Within ML-DFT-r2SCAN, tetragonal Pr2Cu2O2SeS (space group P4mm, no. 99) is found to have a largest longitudinal e of 0.24 C/m².